Estimates for ideal, clean interfaces

I41/a SrMoO4(001) on R-3m RbLaO2(10-14) | surrogate r2SCAN+rVV10 | work of separation 0.68 J/m²
R3m nickel(II) sulfide (022̄1) on a P4̄m2 InGaP₂ (100) [zincblende (110)] substrate | surrogate r2SCAN+rVV10 (remark: this method failed a lab check: work of separation) | work of separation 1.14 J/m²
Pm3̄m AuZn (100) on an Im3̄m tungsten (111) substrate | surrogate r2SCAN+rVV10 | work of separation 3.77 J/m²
Fm3̄m gold (100) on a Pm3̄m potassium auride oxide (100) substrate | surrogate r2SCAN+rVV10 (remark: this method failed a lab check: work of separation) | work of separation 0.99 J/m²
Fm-3m Co2FeAl(110) on Fm-3m Co2MnGa(110) | surrogate r2SCAN+rVV10 | work of separation 5.58 J/m²
Pm-3m MgPd(110) on P4/nmm AcOBr(001) | surrogate r2SCAN+rVV10 (remark: this method failed a lab check: work of separation) | work of separation 0.25 J/m²
Im3̄m tungsten (110) on a R3̄m arsenic (0001) substrate | surrogate r2SCAN+rVV10 | work of separation 2.28 J/m²
P63/mcm Zr5Al3C(0001) on Fd-3m ScNi2(111) | surrogate r2SCAN+rVV10 | work of separation 3.97 J/m²
I4/mmm tungsten disilicide (001) on a P4mm barium titanate (100) substrate | surrogate r2SCAN+rVV10 (remark: this method failed a lab check: work of separation) | work of separation 1.84 J/m²
Pbcn dimolybdenum carbide (010) on a Pnma gadolinium aluminate (100) substrate | surrogate r2SCAN+rVV10 (remark: this method failed a lab check: work of separation) | work of separation 2.3 J/m²
C2/m CuAl (112̄) on a Fd3̄m dititanium carbide (110) substrate | surrogate r2SCAN+rVV10 | work of separation 4.04 J/m²
R3̄m Ba₃P₂O₈ (0001) on a P3̄m1 magnesium chloride (0001) substrate | surrogate r2SCAN+rVV10 | work of separation 0.23 J/m²